These calculated values have been blurred a little, so none is exact.

For reference, the approximate r²SCAN vacancy formation energy for vacancy-assisted diffusion of substitutional Ta on Ni sites in fcc Ni is 1.2 eV.
This section concerns Cu migration by the vacancy mechanism in Ru (P63/mmc, hcp, on Ru's site, paired with a vacancy of Ru), whose vacancy formation energy in approximate r²SCAN is about 3.05 eV.
Checked the approximate r²SCAN vacancy formation energy for vacancy-assisted diffusion of substitutional Ru on Ir sites in fcc Ir and got 1.19 eV.
Density functional theory with approximate r²SCAN puts the vacancy formation energy for vacancy-assisted diffusion of substitutional Al on Mo sites in bcc Mo at 3.66 eV.
The short answer is that the approximate r²SCAN vacancy formation energy for vacancy-assisted diffusion of substitutional Mo on Ta sites in bcc Ta is 3.2 eV.
Evaluating the vacancy formation energy for vacancy-assisted diffusion of substitutional Zn on Cu sites in fcc Cu with approximate r²SCAN gives 1.6 eV.
Note that the approximate r²SCAN vacancy formation energy for vacancy-assisted diffusion of substitutional Si on Al sites in fcc Al is 0.97 eV.
For reference, the approximate r²SCAN vacancy formation energy for W migration by the vacancy mechanism in Ni (Fm-3m, fcc, on Ni's site, paired with a vacancy of Ni) is about 1.51 eV.
